Approximate values from a learned model for possibly hypothetical materials:

With ML-DD-RSH-CAM, we obtain for F vacancy in BaSr2AlO4F [I4/mcm] (remark: further charges may be stable) a (−1/0) thermodynamic transition level above the valence band edge of 6.01 eV.

With ML-HSE06 hybrid DFT, we obtain for N on Te's site in CuGaTeSe [Cc] (remark: further charges may be stable) a (−1/0) thermodynamic transition level above the valence band edge of 0.03 eV.

With ML-HSE06 hybrid DFT, we obtain for interstitial Ti in Bi8Ti4O21 (bismuth titanium oxide) [C2, monoclinic] (remark: further charges may be stable) a (0/+1) thermodynamic transition level above the valence band edge of 2.76 eV.

Calculations on a-SiO2/a-HfO2 (oxide layer: 75% Ho + 25% Dy) with ML-r2SCAN meta-GGA (remark: a learned potential made the glass; this method failed a lab check; the HfO2 is largely crystalline) yield a gate threshold voltage shift of -0.352 V.

With ML-r2SCAN+rVV10 with HSE06 band edges, we obtain for a hexagonal NiAs(10-10) contact on B3 AlSb(110) (remark: this method failed a lab check) an electron barrier height of 0.99 eV.

With ML-r2SCAN meta-GGA, we obtain for Pm3TlIn3C4 (promethium thallium indium carbide) [P1, triclinic] a plasma frequency ω_p of 3.14 eV.

Calculations on the cubic InSb(110)/tetragonal BaZrN2(001) interface with ML-r2SCAN+rVV10 (remark: this method failed a lab check) yield a separation work of 0.47 J m⁻².

With ML-HSE06 hybrid DFT, we obtain for the (011) surface of Sr3TeSe2 [Immm] (from the bulk band edges) an IP of 4.87 eV.